Estimates, from a fitted model

For each compound: ML-estimated highest phonon frequency [cm-1]; ML-estimated volume per atom [Å³]
NaAl2As2 = 391 22.3
PdCN2 = 2104 12.14
AuC2N = 2495 16.11
AlNi4O8 = 680 9.58
Sr2V2NiSeO11 = 972 12.90
Ni2ScVO6 = 811 10.60
Ba3Ta2ZnS9 = 434 23.9
SiSeS = 579 26.3
Sr2Fe0.23Ni0.77TeO6 = 755 12.40
SiV4O8 (F-43m, No. 216) = 860 10.19
AlIrTe4 = 288 26.0
BClO = 1597 18.66
BeRh2O4 = 768 9.79
AgS3 = 502 21.6
Sr6Cd4Sn3Pt2 = 167 28.1
Ba2KIO6 (P21/c, No. 14) = 719 16.22
CsC = 1692 34.1
ReBrN = 850 18.83
AlP0.69As0.31 = 443 21.1
Zn(HS)2 = 2516 17.25
Cu0.35SiAg2.65 = 284 15.98
Co0.95Fe0.05Si = 439 11.13
Ga0.292Sn4.008P2.628 = 271 24.0
Yb2AlP3O12 = 1198 11.99
Pr5As2BrO10 = 752 16.42
Na2TeCl4O2 = 767 22.6
BaH2SeO5 = 2118 13.19
CrP0.01As1.99 = 333 16.01
GdFe3(BS3)4 = 875 17.64
LiBrF6 = 633 13.42
Au2NiMoO6 = 866 13.87
Rb2ZrI6 = 189 42.6